# Estimates from a network trained on simulations for materials that may not exist (not calculations)

When BaNbNi<sub>3</sub>Ag<sub>3</sub>Se<sub>8</sub> [Pca2<sub>1</sub>] (300 K) is calculated with ML-r2SCAN+rVV10, the median v<sub>g</sub> of heat-carrying phonons is 1.28 km s⁻¹.

When α-lithium orthoborate (300 K) is calculated with ML-r²SCAN, the median v<sub>g</sub> of heat-carrying phonons is 4.35 km s⁻¹.

When Zn(HSeO<sub>3</sub>)<sub>2</sub> [P2<sub>1</sub>/c] (300 K) is calculated with ML-r2SCAN+U, the median v<sub>g</sub> of heat-carrying phonons is 2.18 km s⁻¹.

When Cs<sub>2</sub>Al<sub>2</sub>VGeTe<sub>4</sub>Se [R3m] (300 K) is calculated with ML-r2SCAN+rVV10, the median v<sub>g</sub> of heat-carrying phonons is 1.46 km s⁻¹.

We ran ML-r2SCAN+rVV10 on Sr<sub>4</sub>SbNS [Cmcm] (300 K) and found that its median v<sub>g</sub> of heat-carrying phonons is 2.33 km s⁻¹.

When ScIn<sub>2</sub>Ag<sub>3</sub>Ge<sub>3</sub>S<sub>12</sub> [P-1] (300 K) is calculated with ML-r2SCAN+rVV10, the median v<sub>g</sub> of heat-carrying phonons is 1.75 km s⁻¹.

We ran ML-r²SCAN on InCu<sub>3</sub>Te<sub>2</sub>Se<sub>2</sub>ClO<sub>12</sub> [C2/c] (300 K) and found that its median v<sub>g</sub> of heat-carrying phonons is 1.96 km s⁻¹.

When Ca<sub>5</sub>Au<sub>2</sub>O<sub>8</sub> [I4/mmm] (300 K) is calculated with ML-r²SCAN, the median v<sub>g</sub> of heat-carrying phonons is 3.01 km s⁻¹.

When tritin tetroxide [P4<sub>2</sub>/mbc] (300 K) is calculated with ML-r²SCAN, the median v<sub>g</sub> of heat-carrying phonons is 2.20 km s⁻¹.

When NdInOS<sub>2</sub> [C2/m] (300 K) is calculated with ML-r²SCAN, the median v<sub>g</sub> of heat-carrying phonons is 2.37 km s⁻¹.

When Na<sub>4</sub>SeO<sub>5</sub> [P-1] (300 K) is calculated with ML-r²SCAN, the median v<sub>g</sub> of heat-carrying phonons is 3.10 km s⁻¹.

When TlKAgF<sub>6</sub> [Cm] (300 K) is calculated with ML-r²SCAN, the median v<sub>g</sub> of heat-carrying phonons is 1.62 km s⁻¹.

When BaNbIrO<sub>6</sub> [P312] (300 K) is calculated with ML-r²SCAN, the median v<sub>g</sub> of heat-carrying phonons is 2.17 km s⁻¹.

When CdMnSi<sub>2</sub>O<sub>6</sub> [C2/c] (300 K) is calculated with ML-r2SCAN+U, the median v<sub>g</sub> of heat-carrying phonons is 3.06 km s⁻¹.

When Cs<sub>3</sub>Nd<sub>2</sub>Cl<sub>9</sub> [R-3c] (300 K) is calculated with ML-r2SCAN+rVV10, the median v<sub>g</sub> of heat-carrying phonons is 1.41 km s⁻¹.

When K<sub>2</sub>SrZr<sub>2</sub>ZnGe<sub>2</sub>O<sub>11</sub> [C222<sub>1</sub>] (300 K) is calculated with ML-r²SCAN, the median v<sub>g</sub> of heat-carrying phonons is 2.87 km s⁻¹.